Estimated by a model fitted to DFT

{"formula": "zinc-blende GaAs", "case": "K on the Ga site beside B on the Ga site", "xc": "ML-estimated HSE06", "association energy for B_Ga(0) + K_Ga(-1) → B_Ga–K_Ga(-1) [eV]": 0.57}
{"formula": "hafnon, HfSiO4", "case": "gallium in place of one oxygen atom next to a N_O substitution", "xc": "ML-predicted HSE06", "binding energy of the pair in charge state +6 [eV]": 0.25}